β-Al0.5Ga1.5O3/β-Al1.25In0.25Ga0.5O3 on β-Al0.75In0.25GaO3(010); an ML model of a dielectric-dependent hybrid + SOC (remark: this method failed a lab check); Ec(second layer) - Ec(first layer): 0.26 eV
Mo(110) on KCl(110) (rock salt structure); ML-r2SCAN+rVV10 (remark: this method failed a lab check); W_sep: 0.55 J/m²
ZnIn₂Bi(100) slab (space group P4/mmm); ML-r2SCAN+rVV10; workfunction: 4.12 eV
Na₂Sr₂ZrS₅ (space group C2/m); ML-r2SCAN+rVV10; modulus of rigidity: 30.3 GPa
Hg2CdS3 (space group C2), at 300 K; ML-r²SCAN; kL (no isotope scattering): 1.05 W/mK
interface of Cd₀.₇₅Zn₀.₂₅S with Zn₀.₂₅Cd₀.₃₇₅Mg₀.₃₇₅S on GaAs(110); ML-HSE06 + SOC (remark: this method failed a lab check); Ev(first layer) - Ev(second layer): 0.36 eV
K3ZnNiF8 (space group P21/c); ML-r2SCAN+U (remark: without LO-TO splitting); highest Γ-point phonon frequency: 581 cm⁻¹
a-Ga₁₂Ge₂₇Te₆₁; ML-HSE06 (remark: a learned potential made the glass); estimated band gap excluding tail states: 1.31 eV